CaHfSe3 (R3c)
functional: ML-DD-r2SCANH with spin-orbit coupling
DD-r2SCANH minimum direct gap minus fundamental gap: 0.037 eV

Ag4F17ScSr4 (Pmm2)
functional: ML-DD-r2SCANH with spin-orbit coupling
DD-r2SCANH minimum direct gap minus fundamental gap: 0.016 eV